Calculated results with some random noise added

4H-SiC in P63mc, nearest-neighbour configuration of a single Mg atom replacing Si and Ga at a site normally held by Si; approximate HSE06 (remark: at or just beyond a band edge in HSE06); +1/0 thermodynamic level (from VBM) 0.58 eV
monoclinic ZrO2, Hf on Zr's site next to a vacancy of Zr; approximate HSE06 (remark: Hf_Zr–v_Zr can rearrange into a lower defect; v_Zr can rearrange into a lower defect); binding energy of the pair in charge state -4 0.49 eV
bixbyite Y2O3, complex of aluminum substituting for yttrium and a fluorine atom occupying an oxygen site; approximate HSE06; binding energy when E_F lies at the host's own trapped hole's level -0.27 eV
Al2O3 in R-3c, interstitial Na diffusion, corundum, charge +1; approximate HSE06; hopping barrier for long-range diffusion (within the (0 0 1) plane) 2.55 eV
zinc-blende InP, one P atom in place of a host In atom next to substitutional Se on the P site; approximate HSE06 (remark: at or just beyond a band edge in HSE06); ε(+3/+2) − E_V -0.03 eV
CaF2 in Fm-3m, single Na atom replacing Ca immediately neighbouring substitutional Y on the Ca site; approximate HSE06 (remark: the host may rearrange around Na_Ca–Y_Ca(-2); the host may rearrange around Y_Ca(-1)); complex binding energy, Na_Ca(-1) + Y_Ca(-1) → Na_Ca–Y_Ca(-2) -0.28 eV
bulk 2H-MoS2, nearest-neighbour pair of Re substituting for Mo and Se on the S sublattice; approximate HSE06 (remark: the donor level of Re_Mo is probably too deep); neutral-state association energy -0.02 eV
BeO in P63mc, W interstitial with charge +2, wurtzite, unpaired electrons: 2; approximate r2SCAN; energy barrier for diffusion (excluding formation) (within the (0 0 1) plane) 2.01 eV
α-quartz SiO2, Mg occupying one Si site as a nearest neighbour of one H atom in an interstitial position; approximate HSE06 (remark: the host may rearrange around Mg_Si(0)); neutral complex dissociation energy 5.53 eV
wurtzite GaN, As replacing a N atom next to substitutional Be on the Ga sublattice; approximate HSE06 (remark: As_N–Be_Ga can rearrange into a lower defect); charge-conserving binding energy for As_N(+1) + Be_Ga(0) → As_N–Be_Ga(+1) 2.22 eV
ferroelectric orthorhombic HfO2, Al on Hf's site next to Sr on Hf's site; approximate HSE06 (remark: the host may rearrange around Al_Hf–Sr_Hf(0)); neutral-state association energy 0.88 eV
silicon, As_Si-C_i pair; approximate HSE06; +1/0 level, VBM-referenced 0.4 eV
MgO in Fm-3m, substitutional aluminum on the magnesium sublattice paired with an Al_Mg substitution; approximate HSE06; binding energy, neutral complex from neutral partners 0.04 eV
zinc-blende GaP, Zn on Ga's site next to interstitial H; approximate HSE06; transition level for 0/-2 relative to the VBM 2.16 eV
alpha-quartz GeO2, 1NN complex of one Y atom in place of a host Ge atom with Al substituting for Ge; approximate HSE06 (remark: Al_Ge–Y_Ge can rearrange into a lower defect; Y_Ge can rearrange into a lower defect); pair binding energy (Al_Ge(-1) + Y_Ge(0) → Al_Ge–Y_Ge(-1)) 0.48 eV
wurtzite ZnO, F on O's site next to a vacancy of O; approximate HSE06; binding energy (positive if they attract) (Fermi level at mid-gap) -0.39 eV
bixbyite In2O3, Ti in place of one In atom beside Ga on the In site; approximate HSE06; binding energy, neutral complex from neutral partners -0.2 eV
C in Fd-3m, Al on C's site next to Si on C's site; approximate HSE06; thermodynamic charge transition level (0/-1) from the valence band 2.88 eV
ZnSe in F-43m, diffusing Ar interstitials, q = 0, zinc-blende; approximate HSE06; migration barrier (in all three dimensions) 0.19 eV
rutile SnO2, C on O's site; approximate HSE06; thermodynamic +2/-1 level above the valence band 2.55 eV
HfZrO4 in Pc, one Si atom in place of a host Hf atom next to Al on the Hf sublattice, an ordered alloy; approximate HSE06 (remark: the host may rearrange around Al_Hf–Si_Hf(+1)); pair binding energy at total charge +1 0.44 eV
monoclinic Ga2O3, nearest-neighbour configuration of Zn substituting for Ga and the Fe_Ga substitutional defect; approximate HSE06; reaction energy gain for Fe_Ga(0) + Zn_Ga(+1) → Fe_Ga–Zn_Ga(+1) 0.02 eV
TiO2, Br atom at an interstitial site [-1], rutile; approximate r2SCAN (remark: In r2SCAN another form that isn't compact lies up to 0.2 eV below the one that the barrier counts from; The lowest form's or the saddle's largest moves, in the smaller cell and then in HSE06, add up to over 0.8 Å, so HSE06's value is less sure); migration barrier (in all three dimensions) 1.8 eV
α-Ge, carbon in place of one germanium atom next to substitutional phosphorus on the germanium sublattice; approximate HSE06; ε(+1/0) − E_V -0.18 eV